Estimates from a network trained on simulations for known or invented materials (not simulated directly)

[ML-r2SCAN meta-GGA] P3SbSe2Si2 [No. 5]: bulk modulus K = 34.3 GPa